(211)-oriented Co2 Pd1 Ti3 surface [P4/mmm]
functional: ML-r²SCAN
WF: 3.85 eV